Crystal	Symmetry	System	Functional	Result
Hf₇Y₁₄SiN₂O₄₂	Fmmm, no. 69	absolute temperature 300 K	ML-r2SCAN+U	median τph (heat carriers) 9 ps
Zn₅Cu₂TiAg₂	P4/mbm, no. 127	-	ML-DFT (r2SCAN)	ωp,max 4.3 eV